Calculated results with some random noise added

At the approximate HSE06 level, one Ga atom in place of a host Sn atom and a single Sb atom replacing Sn on neighbouring sites in rutile SnO2 shows a binding energy when E_F lies at mid-gap of 0.21 eV.
At the approximate HSE06 level, N on O's site next to Si on Zr's site in monoclinic ZrO2 (P21/c) shows a binding energy (positive if they attract) (N_O(-1) + Si_Zr(0) → N_O–Si_Zr(-1)) of 0.43 eV.
At the approximate HSE06 level, the first-neighbour pair formed by P occupying one Ge site and one Sn atom in place of a host Ge atom in germanium shows an equilibrium binding energy at the valence band's top of 0.22 eV.
According to approximate HSE06, a complex of a C_Si substitution and phosphorus in place of one silicon atom in c-Si has a neutral binding energy of -0.2 eV.